* amorphous Al65Sr29Hf6 oxide: ML-r2SCAN (remark: a learned potential made the glass) static dielectric constant ε0 10.1
* B dissolved in Co at 400 K: ML-r2SCAN grain boundary segregation free energy -1.47 eV